Estimates, from a fitted model

Columns: ML-estimated E_g^dir [eV]; ML-estimated heat of formation [eV/atom]; ML-estimated heat conductivity [W/(m K)]; ML-estimated fundamental gap [electron-volts]; ML-estimated Debye temperature θ_D [kelvins]
Sr3Ag2Ge2S0.06Se7.94: 1.94 -1.10 0.48 1.94 210
NaSbS0.06Se1.94: 1.41 -0.66 0.75 1.36 190
Si0.084Ge0.891Bi0.001Sn0.024: 0.79 -0.01 7.7 0.65 360
Na2PbO2 (sodium plumbite): 2.69 -1.40 2.1 2.58 250
SnClBr: 3.50 -1.00 0.70 3.53 150
orthorhombic CsTb2Ag3S5 (Cmcm): 2.62 -1.37 0.62 2.33 220
SrLaNaSe3: 3.16 -2.04 1.6 3.02 230
NaGe3NO8: 4.69 -1.52 1.9 4.05 360
Pb0.3Sr0.7SiO3: 5.30 -3.03 1.6 4.67 430
AgDySe2: 1.99 -1.36 0.9 1.76 200
LaAgSb2S6: 1.88 -0.78 0.65 1.55 220
Al0.1Ga1.9S3: 3.41 -1.05 2.2 3.10 310
PbCI4Br2: 2.55 -0.14 0.51 2.43 99
BAgO2: 3.31 -1.70 2.9 3.00 280
VWO4: 1.13 -2.35 6.0 1.01 490
Ta7Zn5Ag3O24: 3.87 -2.43 1.7 3.45 340
rhombohedral K2P4O11 (R-3c): 7.42 -2.47 1.9 7.44 370
Na2Mn3Cd2RhCl15: 3.47 -1.45 0.9 2.97 200
RbLi7V4O14: 4.21 -2.45 1.9 3.20 430
orthorhombic EuDyAgSe3 (Pnma): 1.66 -1.71 0.9 1.73 200
Na12InSb5: 1.07 -0.49 1.2 0.99 220
CsTe3Cu5: 0.70 -0.34 0.50 0.87 170
Ta0.5Hf0.1N0.9O1.5: 3.59 -1.83 2.5 3.16 330
orthorhombic Na2S4SiZn (Pmn21): 4.53 -1.18 1.5 3.82 290